# Predictions of a model fitted to DFT for possibly hypothetical materials (not calculations)

According to ML-HSE06+D3, LiYHf2N4 [Cmcm] has a ΔHf of -1.7 eV atom⁻¹.
At the ML-DFT-r2SCAN level, Sr2LaScO5 [P-421m] shows a ΔHf of -3.4 eV atom⁻¹.